Estimates, from a fitted model

For each compound: ML-estimated highest Γ-point phonon frequency [cm-1]; ML-estimated thermal conductivity κ [W/(m K)]; ML-estimated enthalpy of formation [eV/atom]; ML-estimated isotropic shear modulus [GPa]; ML-estimated polycrystalline bulk modulus [GPa]
Sr$_2$Te$_{0.91}$Fe$_{0.6}$Ni$_{0.4}$O$_6$ is 756 2.78 -2.3 60 146
Cs$_2$Hf$_{0.99}$Re$_{0.01}$Cl$_6$ is 320 0.71 -2.3 6.7 12.4
Cd$_7$Se$_4$Te$_3$ is 182 3.02 -0.62 15.3 47.8
Cu$_6$Br$_4$O$_2$ is 446 1.19 -0.57 11.1 39.4
LiMn$_{1.52}$Ni$_{0.48}$O$_4$ is 646 3.39 -2.0 59 121
Ba0.56Fe0.44CO3 is 1469 2.32 -2.1 27.2 69
As$_{0.9}$Sb$_{1.1}$O$_3$ is 790 1.82 -1.4 17.2 22.3
Ca$_3$Si$_{0.7}$Ge$_{0.3}$O is 409 1.40 -1.7 45.0 67